Surrogate-model predictions

ML-predicted HSE06 run on 4H-SiC [P63mc], Ti on Si's site next to interstitial Be finished: complex binding energy for (Ti_Si-Be_i)[+] from Ti_Si[0] + Be_i[+] (energy cost of separating the pair) = 1.12 eV
ML-estimated HSE06 run on monoclinic HfO2 [P2_1/c], complex of a Mn-on-Hf substitution and a Lu-on-Hf substitution finished: complex binding energy for (Lu_Hf-Mn_Hf)[4−] from Lu_Hf[−] + Mn_Hf[3−] (energy cost of separating the pair) = -0.57 eV